Estimated by a model fitted to DFT

| formula | symmetry | system | theory | result |
|---|---|---|---|---|
| monoclinic HfO2 | - | Be substituting for Hf with interstitial Cr as its nearest neighbour | surrogate HSE06 | neutral binding energy 6.46 eV |
| monoclinic Ga2O3 | - | Mg-on-Ga substitution and Ag on the Ga sublattice on neighbouring sites | ML-predicted HSE06 | pair binding energy for a Fermi level at the host's own trapped hole's level 0.34 eV |
| 4H-SiC | P63mc | F replacing a C atom paired with a C interstitial | ML-estimated HSE06 | binding energy in the neutral charge state 4.99 eV |